MgPt$_6$Ga (P4/mmm), (103)-oriented surface / ML-r2SCAN / surface energy γ 1.7 J/m²
a-Ca$_{0.11}$Ge$_{0.06}$Te$_{0.43}$Se$_{0.4}$ / ML-r2SCAN with HSE06's shift (remark: a learned potential made the glass; this method failed a lab check) / predicted optical band gap (Tauc) 0.9 eV
LaPt$_2$ deposited on BAs(001) / ML-r2SCAN with HSE06 band edges (remark: this method failed a lab check) / Schottky barrier height for electrons 1.3 eV
Sn$_2$PO$_5$(O$_2$) (Cm) / ML-r2SCAN+rVV10 / ΔH$_f$ -1.8 eV/atom
NaRa$_2$PuO$_6$ (Fm-3m), at 300 K / ML-r2SCAN / lattice thermal conductivity without isotope scattering 2.7 W m-1 K-1
amorphous Si63Ta17Ni11Zn9 oxide / ML-r2SCAN with HSE06's shift (remark: a learned potential made the glass; this method failed a lab check) / predicted optical band gap (Tauc) 5.2 eV
ZnCO$_3$ (zinc carbonate) (R-3c), Ni interstitial / ML-HSE06 (remark: further charges may be stable) / ε(-1/0) − E$_v$ 4.9 eV
MgGd$_3$Tb$_4$C$_8$ (Cmmm) / ML-r2SCAN / modulus of rigidity (G) 59 GPa
interface between P$_2$Zr$_2$S$_9$ and GaN / ML-r2SCAN with hybrid band edges (remark: a learned potential made the glass; this method failed a lab check) / ΔE$_c$ (P$_2$Zr$_2$S$_9$ relative to GaN) 1.4 eV
Rh (rhodium metal) (P6$_3$/mmc), (11-22)-oriented surface / ML-r2SCAN+rVV10 / WF 5.1 eV
AgPaBa2S5 (Cmc21) / ML-HSE06 / predicted E$_g$ 1.7 eV
Rb$_2$Te (rubidium telluride) (Fm-3m), (110)-oriented surface, from the bulk band edges / ML-r2SCAN+rVV10 / IP 4.0 eV
amorphous gallium oxynitride (N/(N+O) = 0.08) / ML-r2SCAN (remark: a learned potential made the glass) / formation energy per atom (ΔE$_f$) -2.1 eV/atom
amorphous Fe75Al13B12 / ML-r2SCAN (remark: a learned potential made the glass) / formation energy per atom (E$_{form}$) 0.0 eV/atom
ordered Ba$_{0.5}$Ca$_{0.5}$Zn$_{0.5}$Cd$_{0.5}$P$_3$ (P3m1), at 300 K / ML-r2SCAN+rVV10 / lattice thermal conductivity without isotope scattering 2.6 W m-1 K-1
TlWBr$_6$ (C2/c) / ML-r2SCAN+U+rVV10 / effective mass of electrons 1.5 m_e
CaGa2H6N2Cl4 (Amm2) / ML-r2SCAN and r2SCAN+rVV10 / electronic part of the relative permittivity (ε$_{el}$) 2.8
Ca$_3$BeCdAs$_2$S$_2$ (R-3m), neutral vacancy on the Cd sublattice, Cd-rich / ML-r2SCAN+rVV10 / formation energy 1.7 eV
Pd$_8$Zn$_5$B$_4$ (Cmmm), neutral vacancy on the Pd sublattice, Pd-rich / ML-r2SCAN / formation energy 1.6 eV
Zr$_2$Si deposited on GaN(0001) / ML-r2SCAN with HSE06 band edges (remark: this method failed a lab check) / Schottky barrier height for electrons 0.5 eV
Ni$_2$ZnSi (P4/mmm) / ML-r2SCAN / bulk modulus B 191 GPa
interface of InAs with Al$_{0.25}$In$_{0.75}$P on InP(001) / ML-HSE06+SOC (remark: this method failed a lab check) / conduction band offset of In$_{0.75}$Al$_{0.25}$P with respect to InAs 0.8 eV
Mg5Tl2Pd3Au30 (P422), (112) surface / ML-r2SCAN / *H$_2$O adsorption energy ΔE from r2SCAN -0.8 eV
F-43m GaAs(111)B on F-43m GaN(110) / ML-r2SCAN+rVV10 (remark: this method failed a lab check) / work of separation (WoS) 1.6 J/m²